{"compound": "amorphous P-Nb-Mg (37 at.% Nb and 21 at.% Mg, balance P)", "method": "ML-r2SCAN", "remark": "a learned potential made the glass", "material density [g/cm³]": 4.98}
{"compound": "junction between Hg₀.₆₈₇₅Zn₀.₃₁₂₅S₀.₀₆₂₅Te₀.₉₃₇₅ and CdTe, pseudomorphic on CdTe(001)", "method": "ML-HSE06 + spin-orbit coupling", "remark": "this method failed a lab check", "conduction-band edge of CdTe above that of Hg₀.₆₈₇₅Zn₀.₃₁₂₅S₀.₀₆₂₅Te₀.₉₃₇₅ [eV]": 0.78}
{"compound": "Ca2GeBr6", "space_group": "P-31m", "method": "ML-r2SCAN+rVV10", "effective hole mass [mₑ]": 1.59}
{"compound": "CaNi₁₅O₁₆", "space_group": "Cmmm", "method": "ML-r2SCAN, quasi-harmonic to first order", "mean linear thermal expansion coefficient at 300 K from r2SCAN [ppm/K]": 9.8}